Surrogate-model predictions

[ML-r²SCAN+rVV10] cubic V3Sn (110)/tetragonal AlGaAs2 (100) [zincblende (110)] interface (remark: this method failed a lab check: work of separation): ideal work of separation (W_sep) = 3.6 J m⁻²
[ML-r²SCAN+rVV10] trigonal SrSb2O6 (11-20)/trigonal Sm2O2S (0001) interface: ideal work of separation (W_sep) = 1.6 J m⁻²